Estimates, from a fitted model

Columns: ML-estimated heat conductivity [W/(m K)]; ML-estimated Debye temperature Θ_D [K]; ML-estimated shear modulus [gigapascals]; ML-estimated melting temperature T_m [K]
Ca4As2S | 1.85 339 33.0 1801
KMnI3 | 0.63 121 6.8 773
SiH0.02C0.98 | 201 1090 183 2749
LaZn2As2 | 2.59 292 39.4 1531
RbHfI5 | 0.424 94.7 5.4 807
K8GeO6 | 1.40 295 14.7 1060
Hf0.96Zr0.04C0.94 | 33.8 567 192 4024
SrNF5 (Pmn2_1) | 1.14 262 12.3 570